Task: estimate the ML-r2SCAN+rVV10 result for a-Si<sub>0.103</sub>B<sub>0.639</sub>C<sub>0.258</sub>:H (3 at.% H, mass density 1.605 g cm⁻³) (remark: a learned potential made the glass).
Answer: energy of formation from the elements 0.41 eV atom⁻¹

Q: What does ML-r2SCAN+rVV10 give for amorphous indium tin niobium oxide (Sn/(In+Sn+Nb) = 0.07, Nb/(In+Sn+Nb) = 0.05) (remark: a learned potential made the glass)?
A: The energy of formation from the elements is -1.85 eV atom⁻¹.

Task: estimate the ML-r2SCAN+rVV10 result for amorphous Zn34Al28Ge22Zr16 oxide (remark: a learned potential made the glass).
Answer: energy of formation from the elements -2.46 eV atom⁻¹

Q: What does ML-r2SCAN+rVV10 give for a-Al–As–Te–Se (15 at.% Al, 23 at.% As, 18 at.% Te and 44 at.% Se) (remark: a learned potential made the glass)?
A: The energy of formation from the elements is -0.26 eV atom⁻¹.

Task: estimate the ML-r2SCAN+rVV10 result for a-Si-Al-Ti-O-N (cation ratio Si:Al:Ti = 57:29:14, N/(N+O) = 0.48) (remark: a learned potential made the glass).
Answer: energy of formation from the elements -2.11 eV atom⁻¹

Task: estimate the ML-r2SCAN+rVV10 result for a-As–Te–Se (27 at.% As, 40 at.% Te and 33 at.% Se) (remark: a learned potential made the glass).
Answer: energy of formation from the elements 0.06 eV atom⁻¹

Task: estimate the ML-r²SCAN result for Fe–Ni–P amorphous alloy (60 at.% Fe, 17 at.% Ni and 23 at.% P) (remark: a learned potential made the glass).
Answer: energy of formation from the elements -0.17 eV atom⁻¹

Task: estimate the ML-r2SCAN+rVV10 result for a-AlMgSiO<sub>x</sub> (Al:Mg:Si = 48:48:4) (remark: a learned potential made the glass).
Answer: energy of formation from the elements -3.09 eV atom⁻¹

Task: estimate the ML-r2SCAN+rVV10 result for a-Hf₀.₅₅Pb₀.₄Al₀.₀₅O₁.₅₇₅ (remark: a learned potential made the glass).
Answer: energy of formation from the elements -2.89 eV atom⁻¹

Task: estimate the ML-r2SCAN+rVV10 result for a-Si-La-Ca-O-N (cation ratio Si:La:Ca = 55:34:11, N/(N+O) = 0.2) (remark: a learned potential made the glass).
Answer: energy of formation from the elements -2.94 eV atom⁻¹

Task: estimate the ML-r2SCAN+rVV10 result for amorphous Ge49As16Te24Se11 (remark: a learned potential made the glass).
Answer: energy of formation from the elements 0.06 eV atom⁻¹

Q: What does ML-r2SCAN+rVV10 give for a-Si–Te (15 at.% Si and 85 at.% Te) (remark: a learned potential made the glass)?
A: The energy of formation from the elements is 0.08 eV atom⁻¹.

Task: estimate the ML-r2SCAN+rVV10 result for a-YAlZrTiO<sub>x</sub> (Y:Al:Zr:Ti = 66:15:11:8) (remark: a learned potential made the glass).
Answer: energy of formation from the elements -3.71 eV atom⁻¹

Q: What does ML-r2SCAN+rVV10 give for a-Ge–As–Se (49 at.% Ge, 15 at.% As and 36 at.% Se) (remark: a learned potential made the glass)?
A: The energy of formation from the elements is -0.04 eV atom⁻¹.

Q: What does ML-r²SCAN give for amorphous Zr77Mo23 (remark: a learned potential made the glass)?
A: The energy of formation from the elements is 0.15 eV atom⁻¹.

Q: What does ML-r²SCAN give for amorphous N53Co19Hf14B14 (remark: a learned potential made the glass)?
A: The energy of formation from the elements is -0.79 eV atom⁻¹.

Task: estimate the ML-r2SCAN+rVV10 result for amorphous titanium lanthanum zirconium oxide (La/(Ti+La+Zr) = 0.08, Zr/(Ti+La+Zr) = 0.04) (remark: a learned potential made the glass).
Answer: energy of formation from the elements -3.37 eV atom⁻¹

Task: estimate the ML-r2SCAN+rVV10 result for a-Si-Ca-Al-O-N (cation ratio Si:Ca:Al = 64:32:4, N/(N+O) = 0.44) (remark: a learned potential made the glass).
Answer: energy of formation from the elements -2.28 eV atom⁻¹

Task: estimate the ML-r2SCAN+rVV10 result for a-BaAlTiO<sub>x</sub> (Ba:Al:Ti = 57:29:14) (remark: a learned potential made the glass).
Answer: energy of formation from the elements -3.22 eV atom⁻¹

Q: What does ML-r2SCAN+rVV10 give for a-Si<sub>0.488</sub>C<sub>0.512</sub>:H (16 at.% H, mass density 2.317 g cm⁻³) (remark: a learned potential made the glass)?
A: The energy of formation from the elements is 0.16 eV atom⁻¹.

Q: What does ML-r²SCAN give for NiTiB amorphous alloy (atomic ratio Ni:Ti:B = 70:20:10) (remark: a learned potential made the glass)?
A: The energy of formation from the elements is -0.26 eV atom⁻¹.

Task: estimate the ML-r2SCAN+rVV10 result for amorphous zinc sodium gallium oxide (Na/(Zn+Na+Ga) = 0.09, Ga/(Zn+Na+Ga) = 0.04) (remark: a learned potential made the glass).
Answer: energy of formation from the elements -1.56 eV atom⁻¹

Q: What does ML-r2SCAN+rVV10 give for a-SiMgSrO<sub>x</sub> (Si:Mg:Sr = 69:16:15) (remark: a learned potential made the glass)?
A: The energy of formation from the elements is -3.05 eV atom⁻¹.

Q: What does ML-r2SCAN+rVV10 give for amorphous hafnium tantalum titanium oxide (Ta/(Hf+Ta+Ti) = 0.08, Ti/(Hf+Ta+Ti) = 0.04) (remark: a learned potential made the glass)?
A: The energy of formation from the elements is -3.66 eV atom⁻¹.

Task: estimate the ML-r2SCAN+rVV10 result for a-SiCN (atomic ratio Si:C:N = 70:25:5, mass density 2.505 g cm⁻³) (remark: a learned potential made the glass).
Answer: energy of formation from the elements 0.16 eV atom⁻¹

Q: What does ML-r2SCAN+rVV10 give for amorphous lanthanum niobium silicon oxide (Nb/(La+Nb+Si) = 0.11, Si/(La+Nb+Si) = 0.06) (remark: a learned potential made the glass)?
A: The energy of formation from the elements is -3.60 eV atom⁻¹.

Q: What does ML-r2SCAN+rVV10 give for amorphous silicon boron lithium oxide (B/(Si+B+Li) = 0.13, Li/(Si+B+Li) = 0.03) (remark: a learned potential made the glass)?
A: The energy of formation from the elements is -2.92 eV atom⁻¹.

Task: estimate the ML-r2SCAN+rVV10 result for a-ZnSnSiO<sub>x</sub> (Zn:Sn:Si = 67:27:6) (remark: a learned potential made the glass).
Answer: energy of formation from the elements -1.74 eV atom⁻¹

Task: estimate the ML-r2SCAN+rVV10 result for a-TaTiO<sub>x</sub> (Ta:Ti = 73:27) (remark: a learned potential made the glass).
Answer: energy of formation from the elements -3.09 eV atom⁻¹

Q: What does ML-r²SCAN give for Fe–Ge–P amorphous alloy (71 at.% Fe, 11 at.% Ge and 18 at.% P) (remark: a learned potential made the glass)?
A: The energy of formation from the elements is -0.08 eV atom⁻¹.

Task: estimate the ML-r²SCAN result for amorphous W50B38N6Ta6 (remark: a learned potential made the glass).
Answer: energy of formation from the elements -0.02 eV atom⁻¹

Task: estimate the ML-r2SCAN+rVV10 result for a-Zn-O-N (N/(N+O) = 0.12) (remark: a learned potential made the glass).
Answer: energy of formation from the elements -1.35 eV atom⁻¹